Within ML-r2SCAN+rVV10, H10C13SN6 (P2/m, monoclinic) is found to have an enthalpy of formation of 0.12 eV/atom.
mercury zinc tantalum nitride (HgZn15Ta8N24) (P1, triclinic) was studied in ML-DFT-r2SCAN, where its estimated energy band gap equals 2.44 eV.